Surrogate-model predictions

ML-r2SCAN+rVV10 run on tetragonal barium titanate (210) covered by hexagonal Zr5Si3 (10-11) (remark: this method failed a lab check: work of separation) finished: separation work = 2.39 J/m2
ML-r2SCAN+rVV10 run on tetragonal PdHg (101) covered by orthorhombic dinickel silicide (100) finished: separation work = 2.52 J/m2